A fitted model's guesses for possibly hypothetical materials (not calculations)

[ML-r2SCAN with HSE06 band edges] CoAl/Si(001) contact, with Hf segregation (remark: this method failed a lab check): barrier height Φ_Bn = 0.4 eV
[ML-DFT (r2SCAN)] Cr3Ni24Si5 (Pm-3m), (111) surface: surface energy γ = 2.2 J m-2
[ML-r2SCAN with HSE06 band edges] MoNi4/Ge(110) contact (remark: this method failed a lab check): barrier height Φ_Bn = 0.6 eV
[ML-DFT (r2SCAN)] Hf5Si3/O-terminated diamond(001) contact: interfacial energy per unit area (γ_int) = -4.3 J m-2
[ML-r2SCAN+rVV10] MoTe2 monolayer on a Ti2CCl2 electrode: rigid work of separation = 0.3 J m-2
[ML-r2SCAN+rVV10] Pb(001) on MoB2(01−12) (rhombohedral MoB2 structure) (remark: this method failed a lab check): reversible work per unit area to separate the interface into two free surfaces = 1.9 J m-2
[ML-DFT (r2SCAN)] CaMg2/Ge(001) contact: interfacial energy per unit area (γ_int) = -0.6 J m-2
[ML-r2SCAN with HSE06 band edges] B28C3 (P1), C vacancy, in the growth that favours it most (remark: further charges may be stable): E_form (E_F at midgap) = 1.2 eV
[ML-DFT (r2SCAN)] amorphous HfO2 with a crystalline VAlC2 overlayer, with 7 interfacial O atoms per nm² (remark: a learned potential made the glass; this method failed a lab check): effective gate work function φ_m,eff = 4.1 eV
[ML-r2SCAN+rVV10] TiV2CuAg2O8 (Pmmn, orthorhombic), (101) slab: surface energy γ = 0.9 J m-2
[ML-r2SCAN+rVV10] Ga4HBr6 (Pmn21): G = 7 GPa
[ML-DFT (r2SCAN)] Sr4Sn7S17 (P21, monoclinic): G = 17 GPa
[ML-hybrid DFT (HSE06)] Cs2KSb (P63/mmc): estimated electronic band gap = 0.9 eV
[ML-DFT (r2SCAN)] Mo3Si/SiGe(110) contact: interfacial energy per unit area (γ_int) = 1.4 J m-2
[an ML model of the study of adsorption in HSE06+D4 (starting from r2SCAN's structures)] Pt2Al3 (P-3m1), (10-10) surface: adsorption energy E_ads of CO calculated using HSE06 with the D4 dispersion correction = -1.0 eV
[ML-DFT (r2SCAN)] Ac3MnSi5 (Fdd2, orthorhombic): G = 47 GPa
[ML-HSE06 + SOC] InAs/Ga0.9375In0.0625As heterojunction, pseudomorphic on In0.5Ga0.5As(001) (remark: this method failed a lab check): valence band offset (InAs relative to In0.0625Ga0.9375As) = 0.0 eV
[ML-DFT (r2SCAN)] Ni3B/ZnSe(001) contact: interfacial energy per unit area (γ_int) = 1.5 J m-2
[ML-r2SCAN+rVV10] rock salt-type CaO(001) covered by W(110) (remark: this method failed a lab check): reversible work per unit area to separate the interface into two free surfaces = 1.1 J m-2
[ML-DFT (r2SCAN)] Ba2Sn3Ge2 (C2/m, monoclinic): G = 20 GPa
[ML-r2SCAN with HSE06 band edges] Mg2GeO4 (magnesium orthogermanate) (Imma, orthorhombic), Yb substituting for Ge, at the chemical potential limit most favorable to the defect (remark: further charges may be stable): E_form (E_F at midgap) = 2.3 eV
[ML-DFT (r2SCAN)] BaTiTa2O8 (C2/m): effective mass (holes) = 2.5 m0
[ML-HSE06 + SOC] Ga0.3125Al0.6875Sb/Al0.75In0.25Sb heterojunction, pseudomorphic on InP(001) (remark: this method failed a lab check): valence band offset (Al0.6875Ga0.3125Sb relative to In0.25Al0.75Sb) = 0.0 eV
[ML-hybrid DFT (HSE06)] TbAgSe2 (P2/m), Ag vacancy (remark: further charges may be stable; 4f levels left out): acceptor ionization energy (0/1−) = 0.0 eV